A fitted model's guesses for materials that may not exist (not simulated directly):

With ML-r2SCAN meta-GGA, we obtain for the Mo2C/Si(001) interface an interface energy of 1.4 J/m^2.

With ML-r2SCAN meta-GGA, we obtain for CaAu5 on AlGaN2(10-10) an interface energy of 0.8 J/m^2.

With ML-r2SCAN meta-GGA, we obtain for the Yb3Si5/Ga2AsSb(001) interface an interface energy of 0.3 J/m^2.

With ML-r2SCAN meta-GGA, we obtain for Hf2Ga on AlGaAs2(001) an interface energy of 0.3 J/m^2.

With ML-r2SCAN meta-GGA, we obtain for the AuAl2/GaAs(110) interface an interface energy of 0.9 J/m^2.

Calculations on the Au2Bi/Si(001) interface with ML-r2SCAN meta-GGA yield an interface energy of 0.4 J/m^2.

With ML-r2SCAN meta-GGA, we obtain for the LaZn/4H-SiC(0001) interface an interface energy of 1.4 J/m^2.

With ML-r2SCAN meta-GGA, we obtain for the Ta2Co/β-Ga2O3(100) interface an interface energy of -0.6 J/m^2.

Calculations on the Ti2AlC/AlGaN2(10-10) interface with ML-r2SCAN meta-GGA yield an interface energy of -1.3 J/m^2.

With ML-r2SCAN meta-GGA, we obtain for the TiPt8/AlP(110) interface an interface energy of -0.2 J/m^2.

Calculations on the HfOs/ZnS(110) interface with ML-r2SCAN meta-GGA yield an interface energy of 0.7 J/m^2.

Calculations on TaNi2Ga on Si(110), with segregated B with ML-r2SCAN meta-GGA yield an interface energy of 0.5 J/m^2.

With ML-r2SCAN meta-GGA, we obtain for the VSi2/CdSe(000-1) interface an interface energy of 1.6 J/m^2.

With ML-r2SCAN meta-GGA, we obtain for the Nb6C5/SiGe(001) interface an interface energy of 1.2 J/m^2.

Calculations on TaRh3 on InAlAs2(001) with ML-r2SCAN meta-GGA yield an interface energy of 0.7 J/m^2.

With ML-r2SCAN meta-GGA, we obtain for the AgZn/Si(001) interface, with H segregation an interface energy of 0.9 J/m^2.

Calculations on Zr2Rh on AlN(0001) with ML-r2SCAN meta-GGA yield an interface energy of 1.4 J/m^2.

Calculations on Nb4N5 on CdTe(110) with ML-r2SCAN meta-GGA yield an interface energy of 1.5 J/m^2.

Calculations on the Ru2Si/GaN(0001) interface with ML-r2SCAN meta-GGA yield an interface energy of 1.9 J/m^2.

With ML-r2SCAN meta-GGA, we obtain for the GdSi/ZnSe(110) interface an interface energy of -1.1 J/m^2.

With ML-r2SCAN meta-GGA, we obtain for HfMo2 on InGaAs2(110) an interface energy of 0.5 J/m^2.

With ML-r2SCAN meta-GGA, we obtain for the Ag/GaN(000-1) interface an interface energy of 1.7 J/m^2.

Calculations on the La3Se4/Ga2AsP(001) interface with ML-r2SCAN meta-GGA yield an interface energy of 0.6 J/m^2.

Calculations on the TiNi/O-terminated diamond(110) interface with ML-r2SCAN meta-GGA yield an interface energy of -4.5 J/m^2.

With ML-r2SCAN meta-GGA, we obtain for the Ta5Si3/AlGaAs2(001) interface an interface energy of 1.4 J/m^2.

Calculations on the TiNi/Si(001) interface with ML-r2SCAN meta-GGA yield an interface energy of -0.1 J/m^2.

Calculations on PtGe2 on In2AsP(001) with ML-r2SCAN meta-GGA yield an interface energy of 0.6 J/m^2.

With ML-r2SCAN meta-GGA, we obtain for the AuZn/BAs(110) interface an interface energy of 1.2 J/m^2.

Calculations on the ScIr/In2AsP(001) interface with ML-r2SCAN meta-GGA yield an interface energy of 0.3 J/m^2.

Calculations on the HfGe/GaN(10-10) interface with ML-r2SCAN meta-GGA yield an interface energy of 0.6 J/m^2.

Calculations on the Nb3Au2/Ge(001) interface with ML-r2SCAN meta-GGA yield an interface energy of 0.5 J/m^2.

Calculations on ZrGa2 on ZnS(110) with ML-r2SCAN meta-GGA yield an interface energy of 0.4 J/m^2.